Learned estimates of DFT results for known or invented materials (not first-principles results).

| Compound | Space group | System | Theory | Remark | Result |
|---|---|---|---|---|---|
| Ni(111) on LaInO3(010) (orthorhombic perovskite structure) | - | - | ML-r2SCAN+rVV10 | this method failed a lab check | work of separation 2.31 J m-2 |
| cubic indium arsenide | F-43m | Te_As center | ML-r2SCAN+rVV10 with HSE06 band edges | further charges may be stable | (+/0) defect level above the top of the valence band 0.44 eV |
| Fe(110) on Si3N4(0001) (α-silicon nitride type) | - | - | ML-r2SCAN+rVV10 | this method failed a lab check | work of separation 2.85 J m-2 |
| Li3CuI4 | I-42m | - | ML-HSE06 hybrid DFT | - | predicted Eg 4.31 eV |
| a-Mg-Sr-Si-Sc-O (cation ratio Mg:Sr:Si:Sc = 54:22:17:7) | - | - | an ML model of a learned potential | - | mass density (ρ) 3.40 g/cc |
| monoclinic PdS2O6 | C2/c | - | ML-r2SCAN meta-GGA | - | K0 21.1 GPa |
| hexagonal intermetallic MgFe6Sn6(10-10) slab | P6/mmm | - | ML-r2SCAN meta-GGA | - | surface energy per unit area 0.95 J m-2 |
| monoclinic Ru3OsGeSi3(001) slab | P2_1 | from the bulk band edges | ML-HSE06 hybrid DFT | - | ionization potential 4.69 eV |